These calculated values have been blurred a little, so none is exact.

If approximate HSE06 is used for Sc on Hf's site next to Zr on Hf's site in HfO2 (Pca21), the resulting binding energy (positive if they attract) (between neutral defects) is 0.45 eV.
If you need the binding energy (positive if they attract) (between neutral defects) for a complex of the hydrogen interstitial and an oxygen vacancy in rutile stannic oxide (P4₂/mnm, no. 136) (remark: the atom fills the vacancy), approximate HSE06 gives about 0.65 eV.
Entry for a complex of an indium substitutional on tin and an indium substitutional on tin in rutile stannic oxide: approximate HSE06 binding energy (positive if they attract) (between neutral defects) = 0.1 eV.
For a complex of a sulfur substitutional on oxygen and a lithium substitutional on zinc in zinc(II) oxide (ZnO) (remark: a level of Li_Zn(0) may be missing; Li_Zn probably holds its hole too weakly here), the binding energy (positive if they attract) (between neutral defects) expected from approximate HSE06 is about 0.89 eV.
Within approximate HSE06, the binding energy (positive if they attract) (between neutral defects) for an arsenic–aluminum divacancy in aluminium arsenide (AlAs) (remark: v_Al can rearrange into a lower defect) comes to about 3.5 eV.
We consider Mg on Ti's site next to Mg on Ti's site in anatase TiO2 (I41/amd) (remark: the host may rearrange around Mg_Ti–Mg_Ti(0)), for which the approximate HSE06 binding energy (positive if they attract) (between neutral defects) is 1.32 eV.
